{"compound": "(113) Ni₆FeAl surface", "space_group": "No. 123", "method": "ML-r2SCAN meta-GGA", "surface energy [J/m2]": 2.39}
{"compound": "TlRa2NbO6", "space_group": "R-3", "system": "(11-20) surface", "method": "ML-r2SCAN meta-GGA", "surface energy [J/m2]": 0.94}